Machine-learning estimates, not calculations

Within estimated r2SCAN+rVV10, copper(111)/hafnium germanate (112) (scheelite structure) (remark: this method failed a lab check: a work of adhesion's change between two substrates) is found to have a work of separation of 1.65 J/m².
Within estimated r2SCAN+rVV10, the Mo₃Ge(100)/magnesium(101̄1) interface is found to have a work of separation of 2.54 J/m².
the scandium monosulfide (100)/BiGaO₃(001) interface was studied in estimated r2SCAN+rVV10 (remark: this method failed a lab check: work of separation), where its work of separation equals 1.28 J/m².
the Ag₃Sn(100)/cesium chloride (110) interface was studied in estimated r2SCAN+rVV10 (remark: this method failed a lab check: work of separation), where its work of separation equals 0.4 J/m².
Within estimated r2SCAN+rVV10, the PtCoO₂(011̄2)/beryllium(101̄0) interface is found to have a work of separation of 2.89 J/m².
Within estimated r2SCAN+rVV10, the ScPd₃(111)/indium bismuthide (001) interface is found to have a work of separation of 1.77 J/m².
cerium(111)/C-terminated tungsten carbide (0001) (tungsten carbide structure) was studied in estimated r2SCAN+rVV10 (remark: this method has passed no lab check, and failed one on pairs that react), where its work of separation equals 6.2 J/m².
the zirconium(101̄1)/NbGa₃(001) interface was studied in estimated r2SCAN+rVV10, where its work of separation equals 3.46 J/m².
the HfSiS(001)/Zr₅Te₄(110) interface was studied in estimated r2SCAN+rVV10, where its work of separation equals 0.62 J/m².
Within estimated r2SCAN+rVV10, the Y₄C₅(010)/dinickel germanide (001) interface is found to have a work of separation of 3.88 J/m².
Within estimated r2SCAN+rVV10, the zirconium silicon selenide (001)/Ni₃Ge(111) interface is found to have a work of separation of 1.08 J/m².
Within estimated r2SCAN+rVV10, the Zr₅Te₆(112̄0)/ThNi₂(0001) interface is found to have a work of separation of 2.89 J/m².
the scandium trialuminide (100)/lanthanum tristannide (100) interface was studied in estimated r2SCAN+rVV10, where its work of separation equals 1.96 J/m².
the TiGa₃(001)/nickel monosilicide (011) interface was studied in estimated r2SCAN+rVV10, where its work of separation equals 3.03 J/m².
Within estimated r2SCAN+rVV10, Pm-3m TmTl(111) on Fm-3m PtIn2(110) is found to have a work of separation of 2.15 J/m².
the PdCu₃(110)/Ba₂ZnBi₂(110) interface was studied in estimated r2SCAN+rVV10 (remark: this method failed a lab check: work of separation), where its work of separation equals 1.57 J/m².